Estimated by a model fitted to DFT

At the ML-r2SCAN+rVV10 level, P4/mbm V3B2(100) on Fm-3m Li3Sb(100) (remark: this method failed a lab check: work of separation) shows a work of separation of 2.25 J/m².
According to ML-r2SCAN+rVV10, P6₄22 TaSi₂(101̄1) on I4/mmm Hf₃Te₂(001) has a work of separation of 0.7 J/m².